Estimated by a model fitted to DFT

film of B35 CoSn(0001) on orthorhombic PtGe2(101) by ML-r2SCAN+rVV10 → work of separation per unit area 2.9 J m-2